a-Ga37Se63 (at.%) by ML-r²SCAN+D3 (remark: a learned potential made the glass) → predicted bandgap without tail states 1.89 eV
a-Si27As53S20 (at.%) by ML-HSE06 (remark: a learned potential made the glass) → predicted bandgap without tail states 2.03 eV
a-Ge9Sb11Se60S20 (at.%) by ML-r²SCAN+D3 (remark: a learned potential made the glass) → predicted bandgap without tail states 1.55 eV
a-Si0.43Sr0.43Sc0.14O0.88N0.41 by ML-HSE06 (remark: a learned potential made the glass) → predicted energy gap including band tails 3.74 eV